Estimates for ideal, clean interfaces

| Crystal | Method | Remark | Work of separation [J/m²] |
|---|---|---|---|
| R-3 Te<sub>4</sub>O<sub>9</sub> (0001)/Fm-3m Rb<sub>2</sub>S (111) interface | ML-r2SCAN+rVV10 | - | 0.6 |
| Cmcm TiSi<sub>2</sub> (021)/P4/mmm MnIr (112) interface | ML-r2SCAN+rVV10 | - | 4 |
| Cmcm Sr<sub>2</sub>Ta<sub>2</sub>O<sub>7</sub> (010)/Fm-3m LiF (100) interface | ML-r2SCAN+rVV10 | - | 0.4 |
| TiN (001)/MgAl<sub>2</sub>O<sub>4</sub> (001) interface | ML-r2SCAN+rVV10 | this method failed a lab check: a work of adhesion's change between two substrates | 2.2 |
| Fm-3m ScB<sub>12</sub> (110)/C2/m NbSb<sub>2</sub> (20-1) interface | ML-r2SCAN+rVV10 | - | 2 |
| tetragonal K2PtCl4(001)/orthorhombic LaBO3(101) junction | ML-r2SCAN+rVV10 | - | 0.4 |
| Sc(0001) on WO3(001) (monoclinic tungsten trioxide structure) | ML-r2SCAN+rVV10 | this method failed a lab check: a work of adhesion's change between two substrates | 4 |
| P6<sub>3</sub>/mmc Nd (0001)/R-3m GaGeTe (0001) interface | ML-r2SCAN+rVV10 | this method failed a lab check: work of separation | 1.1 |